Machine-learning estimates, not calculations

diamond-cubic Ge in Fd-3m, Ga on Ge's site next to Sb on Ge's site / ML-estimated HSE06 / association energy for Ga_Ge(-1) + Sb_Ge(+1) → Ga_Ge–Sb_Ge(0) 0.44 eV
SiGe, ordered as zinc blende (the real alloy is random), As_Ge-C_Si complex / ML-HSE06 (remark: shallow levels aren't counted) / 0/-1 transition level relative to the CBM (downward) 0.14 eV